formula  symmetry  case  method  remark  result
ordered Mg₀.₂₅Cd₀.₇₅Te  Amm2  point defect V_Mg, at the allowed chemical potentials that minimize its formation energy  ML-r²SCAN+rVV10 with HSE06 band edges  further charges may be stable  midgap formation energy 1.26 eV
BaO  Fm3̄m  point defect La_Ba, at the allowed chemical potentials that minimize its formation energy  ML-r²SCAN with HSE06 band edges  further charges may be stable  midgap formation energy -1.89 eV
NaGaOSe  Pmc2₁  point defect Gaᵢ, at the allowed chemical potentials that minimize its formation energy  ML-r²SCAN with HSE06 band edges  further charges may be stable  midgap formation energy 2.38 eV
BeSnSb₂  I4̄2d  vanadium substituting for tin, at the allowed chemical potentials that minimize its formation energy  ML-r²SCAN+rVV10 with HSE06 band edges  further charges may be stable  midgap formation energy 1.22 eV
Bi2Se2S  Pnma  As on Se's site, in the growth that favours it most  ML-r²SCAN+rVV10 with HSE06 band edges  further charges may be stable  midgap formation energy 0.72 eV
ordered Hg₀.₅Cd₀.₂₅Zn₀.₂₅Se₀.₂₅S₀.₇₅  P1  point defect F_Se  an ML model of the study of a defect (r²SCAN, against HSE06's band edges)  further charges may be stable  defect formation energy E_f (EF at midgap, most favorable chemical potentials) 0.55 eV
ordered BaGeAs₁.₅P₀.₅  C2  point defect Cr_Ge, at the allowed chemical potentials that minimize its formation energy  ML-r²SCAN+rVV10 with HSE06 band edges  further charges may be stable  midgap formation energy 1.13 eV
YScO3  P63cm  Nd on Sc's site, in the growth that favours it most  ML-r²SCAN with HSE06 band edges  further charges may be stable  midgap formation energy 1.01 eV